Estimates, from a fitted model

Columns: ML-estimated refractive index; ML-estimated highest zone-centre phonon frequency [cm⁻¹]; ML-estimated melting point [K]
Cu2AgBO3F2 is 1.87 1309 1042
SrCe0.9Zr0.1O3 is 2.07 627 2182
Ba5As3F is 3.02 218 1527
lithium chlorate (LiClO3) is 1.56 997 498
In0.02Ga0.98CuS2 is 2.64 371 1478
TiSr2O3Cl2 is 1.92 793 1516
Fe0.4Al1.6O3 is 1.91 821 1956
Cs4Mn4Mo6WO27 is 1.84 979 1188
Al0.8Y0.2N is 2.21 824 2256
cubic Hf0.75Y0.25O1.9 (Fm-3m) is 2.08 793 2666
Sr2AsH4F13 is 1.36 1595 585
Li3P2Br3O14 is 1.67 1048 657
Li2SrMn(PO4)2 is 1.64 1174 1355
Nd2.25Pr0.75Ga5O12 is 1.97 761 1911
Zn2MgP2S8 is 2.18 596 1072
AgF6FeK2 is 1.52 546 980
MnSrSiO4 is 1.72 993 1670
ScYbO3 is 2.03 660 2579
SrGeN2 is 2.22 826 1807
LuH3CSO7 is 1.62 2840 813
VH4ClO4 is 1.82 3313 499
ZnCa2F6 is 1.45 482 1308
Cu2SnBr4 is 2.43 193 588
Ca4Zn3O7 is 1.92 602 1885
cubic Ag2Fe2S3O12 (P213) is 1.74 1191 973
rubidium barium orthophosphate (RbBaPO4) is 1.65 1044 1531
orthorhombic RbAlH2TiO5 (Imma) is 1.77 2207 1161
Li6Cr0.8Mo0.2N4 is 2.31 855 1295
NaAlH2SiO5 (Imma) is 1.56 2665 1098
Nb2TlI3O13 is 2.15 927 950
Mg0.035Ca0.315Sr0.33Ba0.32F2 is 1.46 426 1397
K1.95Cs0.05Ca2S3O12 is 1.52 1211 1125